Estimated by a model fitted to DFT

Calculations on one O atom in place of a host N atom in the first coordination shell of Re substituting for Ga in wurtzite GaN with ML-predicted HSE06 (remark: shallow levels aren't counted) yield a transition level above valence band (+2/+1) of 1.77 eV.
With surrogate HSE06, we obtain for Se on O's site next to Ta on Zr's site in baddeleyite (ZrO2) (remark: shallow levels aren't counted) a location of ε(+3/+1) above the valence band edge of 1.47 eV.
Calculations on the 0 state of interstitially diffusing Fe in SnO2 [P42/mnm] (rutile) with surrogate r2SCAN yield a rate-limiting migration barrier of 0.42 eV.
With surrogate HSE06, we obtain for Nb on In's site next to Sc on In's site in cubic InP [F-43m] a binding energy associated with Nb_In(0) + Sc_In(0) → Nb_In–Sc_In(0) of 0.03 eV.
With estimated r2SCAN, we obtain for N_O + V_O complex [-1] in HfO2 [P21/c] (monoclinic) a kinetic barrier to long-range diffusion of 3.06 eV.
Calculations on vacancy-assisted C on As sites (with V_As) in the +2 charge state in GaAs [F-43m] (zinc-blende) with ML-predicted HSE06 yield a migration energy of 2.37 eV.
Calculations on a complex of As occupying one C site and interstitial Li at nearest-neighbour separation in diamond with ML-predicted HSE06 yield a binding energy of the complex formed via As_C(+1) + Li_i(0) → As_C–Li_i(+1) of 1.02 eV.
With ML-HSE06, we obtain for interstitial Pd in charge state +1 in α-Al2O3 a migration barrier of 1.93 eV.
Calculations on the 1NN complex of Al substituting for In with the P_O substitutional defect in crystalline InGaZnO4, with Ga and Zn ordered in rows with estimated HSE06 yield a binding energy of the complex formed via Al_In(0) + P_O(+1) → Al_In–P_O(+1) of 0.57 eV.
Calculations on the Mn interstitial next to Se substituting for Si in diamond cubic Si [Fd-3m] with ML-estimated HSE06 (remark: shallow levels aren't counted) yield an energy of the +2/+1 transition above the valence band top of 0.18 eV.
With ML-HSE06, we obtain for an extra Cu atom between lattice sites immediately neighbouring one Li atom in an interstitial position in h-BN [P63/mmc] a fixed-charge binding energy (q = 0) of 2.32 eV.
With estimated HSE06, we obtain for Be on Al's site next to Li on Al's site in zinc-blende AlAs (remark: shallow levels aren't counted) a thermodynamic -1/-2 level above the valence band of 0.62 eV.
Calculations on Sb migration by the interstitial mechanism in LaAlO3 [R-3c] (rhombohedral, charge -1) with estimated r2SCAN yield a long-range migration barrier of 0.9 eV.
Calculations on Ti on interstitial sites carrying total charge +2 in bulk 2H-WSe2 with ML-predicted r2SCAN yield an energy barrier for diffusion (excluding formation) of 1.44 eV.
With surrogate HSE06, we obtain for the Sn_Al-Y_Al pair in 2H-AlN a binding energy (positive if they attract) (Sn_Al(-1) + Y_Al(0) → Sn_Al–Y_Al(-1)) of 0.29 eV.
With surrogate HSE06, we obtain for a Te atom occupying a Ge site beside a Bi atom occupying a Ge site in diamond-cubic Ge [Fd-3m] a binding energy (positive if they attract) (Bi_Ge(+1) + Te_Ge(+2) → Bi_Ge–Te_Ge(+3)) of -0.69 eV.
With surrogate HSE06, we obtain for C on Hf's site next to Zn on Zr's site in HfZrO4 [Pc] (an ordered alloy) a binding energy, neutral complex from neutral partners of 1.39 eV.
Calculations on a single Ti atom replacing Sc next to substitutional Ge on the Sc site in bixbyite Sc2O3 with ML-HSE06 yield an energy gain upon Ge_Sc(-2) + Ti_Sc(-1) → Ge_Sc–Ti_Sc(-3) of 0 eV.
Calculations on He in interstitial configuration [+2] in 3C-SiC with estimated r2SCAN yield a long-range migration barrier of 2.04 eV.
Calculations on mobile interstitial Lu with charge +3 in tetragonal SrTiO3 with surrogate HSE06 yield an energy barrier for diffusion (excluding formation) of 1.88 eV.
Calculations on vanadium diffusing interstitially in cubic SiGe [F4̄3m, No. 216] (ordered zinc-blende, neutral) with ML-predicted r²SCAN yield a migration barrier of 1.45 eV.
Calculations on migration of the vanadium interstitial in zinc-blende boron monoarsenide (+2 charge state) with estimated r2SCAN yield a migration barrier of 2.05 eV.
Calculations on Ca on Si's site next to Nb on Si's site in sinoite (Si2N2O) with estimated HSE06 yield an energy gain upon Ca_Si(-1) + Nb_Si(+1) → Ca_Si–Nb_Si(0) of 1.33 eV.
Calculations on the N_O-Y_Si complex in low quartz (SiO2) with ML-predicted HSE06 yield a binding energy (positive if they attract) (N_O(+1) + Y_Si(0) → N_O–Y_Si(+1)) of 2.36 eV.
Calculations on a complex of a C atom occupying a Be site and Y substituting for Be in wurtzite BeO with estimated HSE06 (remark: shallow levels aren't counted) yield a ε(+1/-1) − E_V of 6.48 eV.
With ML-HSE06, we obtain for P substituting for Si as a nearest neighbour of substitutional Cu on the Zr site in zircon-type ZrSiO4 a defect-pair binding energy for Cu_Zr(-2) + P_Si(+1) → Cu_Zr–P_Si(-1) of 1 eV.
Calculations on migration of interstitial lanthanum in CdTe [F-43m] (zinc-blende, charge +1) with ML-r2SCAN yield a rate-limiting migration barrier of 1.1 eV.
With ML-HSE06, we obtain for Se on the O site next to an O interstitial in β-Ga2O3 (remark: shallow levels aren't counted) a ε(+2/0) above the valence band maximum of 1.95 eV.
Calculations on the Be_Cu-Si_O pair in Cu2O [Pn-3m] with surrogate HSE06 yield a neutral binding energy of 0.64 eV.
Calculations on the Ti_Zn-Co_i complex in B4 ZnO with ML-predicted HSE06 yield a binding energy (positive if they attract) (between neutral defects) of -0.11 eV.
Calculations on vacancy-mediated N_Nb (V_Nb partner) in Nb [Im-3m] (bcc) with ML-r2SCAN yield a migration barrier of 1.28 eV.
Calculations on the 1NN complex of a single Hf atom replacing In with a single Fe atom replacing In in bixbyite In2O3 [Ia-3] with ML-estimated HSE06 yield a binding energy for all-neutral constituents of 0.65 eV.